Estimated by a model fitted to DFT

compound & functional & remark & result \\
\hline
Ni$_{2}$In$_{3}$(0001)/Ag$_{5}$SbS$_{4}$(110) interface & ML-r²SCAN+rVV10 & this method failed a lab check: work of separation & separation work 1.31 J/m^2 \\
SnS$_{2}$(0001)/Ca$_{3}$WO$_{6}$(010) interface & ML-r²SCAN+rVV10 & - & separation work 0.4 J/m^2 \\
Nb$_{3}$Sn(100)/Rb$_{2}$S(110) interface & ML-r²SCAN+rVV10 & this method failed a lab check: work of separation & separation work 1.15 J/m^2 \\
P63/mmc Zn(10-10) on I4/mmm KAgO(110) & ML-r²SCAN+rVV10 & this method failed a lab check: work of separation & separation work 0.6 J/m^2 \\
BaCu$_{2}$O$_{2}$(001)/CaMg$_{2}$Bi$_{2}$(0001) interface & ML-r²SCAN+rVV10 & - & separation work 1.62 J/m^2 \\
Pm-3m FeNi3(111) on Pnma TlAgTe(001) & ML-r²SCAN+rVV10 & this method failed a lab check: work of separation & separation work 1.75 J/m^2 \\
P4/nmm TaMoN(001) on I-42d AgInS2(101) & ML-r²SCAN+rVV10 & this method failed a lab check: work of separation & separation work 1.24 J/m^2 \\
P4/mmm FePt(101) on I41/amd CaCrO4(100) & ML-r²SCAN+rVV10 & this method failed a lab check: work of separation & separation work 0.88 J/m^2 \\
R-3m PdCoO2(01-12) on Fm-3m Pb(100) & ML-r²SCAN+rVV10 & - & separation work 1.3 J/m^2 \\
film of Sn(100) on YTaO$_{4}$(010) & ML-r²SCAN+rVV10 & this method failed a lab check: a work of adhesion's change between two substrates & ideal work of separation (W$_{sep}$) 0.44 J/m^2 \\
film of Re(0001) on YPO$_{4}$(100) & ML-r²SCAN+rVV10 & this method failed a lab check: a work of adhesion's change between two substrates & ideal work of separation (W$_{sep}$) 0.87 J/m^2 \\
Cmcm NiB(110) on Cmcm CrB(111) & ML-r²SCAN+rVV10 & - & separation work 3.98 J/m^2 \\